The following values are all machine-learning estimates of the named functional's results, rather than calculations or measurements. Some random noise has been added.

For interstitial F as a nearest neighbour of an interstitial F atom in Ge (Fd-3m), we find the surrogate HSE06 pair binding energy (energy of the isolated neutral defects minus that of the neutral pair) to be 1.1 eV.
With surrogate HSE06, the neutral-pair binding energy (positive when the pair is more stable than its separate neutral parts) for the nearest-neighbour pair of Mn at an interstitial site and Co occupying one Ge site in SiGe is 2.23 eV.
The binding energy (cost of moving the two defects far apart, all species neutral) that surrogate HSE06 assigns to the first-neighbour pair formed by an added Zn atom on top of the layer and Co occupying one Mo site in monolayer MoSe2 is 2.1 eV.
If you need the work of separation after relaxation for the Co(0001)-on-In2O3(01-12) (corundum structure) interface carrying Cl at an areal density of 6.3 nm^-2 (remark: this method failed a lab check: a work of adhesion's change between two substrates), surrogate r2SCAN+rVV10 gives 0.49 J/m².
Surrogate HSE06 binding energy (drop in energy from two distant neutral defects to one neutral pair) for a defect pair in germanium with the H_i defect next to substitutional Ni: 1.81 eV.
In surrogate HSE06, the interstitial trapping energy associated with the C_i defect held at a vacancy whose nearest neighbours include one C in germanium (remark: all defects neutral) is about 3.6 eV.
[surrogate HSE06] The binding energy (drop in energy from two distant neutral defects to one neutral pair) for a pair of adjacent defects in SiGe (F-43m) comprising the C_Si substitutional defect and a single Zn atom replacing Si is 0.4 eV.
